In place of calculations or measurements, all entries below give a machine-learned model's estimate of what the named method would yield. Some random noise has been added.

Note on Bi(0001) on Ti-terminated TiB2(0001) (aluminium diboride structure) with a sheet density of 1.3e15 silicon atoms per cm² trapped beneath the film (remark: this method has passed no lab check, and failed one on pairs that react): film-substrate work of separation (including relaxation, with the impurity remaining on the surface where it is more stable) with surrogate r²SCAN+rVV10 is about 0.6 J/m^2.
Within the surrogate HSE06 approximation, the binding energy Eb (positive if bound) for neutral pair from neutral constituents for the (Cl_O + H_i) complex in cubic yttrium oxide takes the value 0.8 eV.
The predicted impurity-modified work of separation for the interface between NiAl(110) and CoSi2(110) (fluorite structure) containing an amount of oxygen equivalent to 1/4 ML (remark: this method has passed no lab check, and failed one on pairs that react), using surrogate r²SCAN+rVV10, is 2.0 J/m^2.
If surrogate HSE06 is used for the Al2ZnV complex in diamond cubic Si, the resulting vacancy-dopant cluster binding energy (amount by which the neutral cluster lies below all its isolated neutral parts) is 4.4 eV.
The surrogate r²SCAN+rVV10 functional places the relaxed work of separation (impurity left on the energetically preferred surface) for the Co(0001)/Al-terminated Ti2AlN(0001) (211 MAX structure) boundary decorated with chlorine impurities at 2.9e14 cm⁻² (remark: this method has passed no lab check, and failed one on pairs that react) at 2.1 J/m^2.
Applied to Cu on W's site next to interstitial Ru in 2H-WS2 (P63/mmc), surrogate HSE06 gives the association energy for neutral pair from neutral constituents (positive means attraction) as about 3.5 eV.
We consider a nearest-neighbor Br$_{\mathrm{Ge}}$–N$_{\mathrm{Ge}}$ pair in α-Ge, for which the surrogate HSE06 binding energy (positive if they attract) (between neutral defects) is 2.3 eV.
Note that the surrogate r²SCAN+rVV10 film-substrate work of separation (including relaxation, with the impurity remaining on the surface where it is more stable) for a film of Li(110) on Mo2C(111) (ζ-Fe2N structure) with 0.58 ML of carbon at the interface (remark: this method has passed no lab check, and failed one on pairs that react) is about 2.6 J/m^2.
[surrogate r2SCAN] The segregation energy per dopant atom for a single gallium atom replacing Si at the SiGe(100) face beneath a layer of NbNi3 (remark: an idealized interface) is -0.8 eV.
Density functional theory with surrogate HSE06 puts the association energy (energy released on pairing) for neutral defects for the Ba-Na pair (Ba(In)–Na(In)) in bixbyite diindium trioxide at 0.2 eV.
The interfacial segregation energy for one nitrogen atom in place of a host Si atom at the Ti3Pt5 (relaxed from COD 1522192)/Si(110) interface (remark: an idealized interface), according to surrogate r2SCAN, is about -2.33 eV.
In this work, the E_bind (neutral pair from neutral constituents, positive = bound) for a pair made of Ag in an interstitial position and an In atom occupying a Zr lattice site in hafnium zirconate (Pc, monoclinic, an ordered alloy) at the surrogate HSE06 level is 4.8 eV.
